# Values estimated by a neural network for possibly hypothetical materials (not first-principles results)

Ni2Sn4Te in R-3m was studied in ML-r²SCAN, where its ΔE_f equals -0.15 eV atom⁻¹.